Estimates, from a fitted model

For each compound: ML-estimated band gap E_g [eV]; ML-estimated mean atomic volume [Å³]; ML-estimated modulus of elasticity [GPa]
B3FeO10RbSi2 3.60 11.92 109
Na1.56Ni1.6Ti6.4O16 [I4/m] 2.49 11.32 163
Sc2.7Y0.3InO6 5.11 12.26 204
CuIn0.9Ga0.1S2 1.54 21.0 71
La2.8Ho1.2SbGaS9 2.09 23.3 75
RbSmZnTe3 [Cmcm] 1.72 34.8 32.5
Si0.2TePb0.8 0.52 32.4 49.1
Ga0.92In0.08As 1.29 23.0 106